ML-r²SCAN+U predicts that a neutral Ca vacancy in Ca3Fe2O7 (Cmc21) (Ca-rich) has an energy of formation of 8.43 eV.
ML-r2SCAN predicts that a neutral B vacancy in WMo2NiB3 (Cmcm) (B-rich) has an energy of formation of 1.55 eV.